Learned estimates of DFT results for possibly hypothetical materials (not calculations).

[ML-r²SCANh] GaLaO3 (space group R-3c): ε_inf = 4.4
[ML-HSE06] CdNa2Te2 (space group Ibam): ε_inf = 5.5
[ML-r²SCAN+U and HSE06] V7O9 (space group R3c): ε_inf = 9
[ML-r2SCAN] La3MoO6 (space group P1): ε_inf = 4.9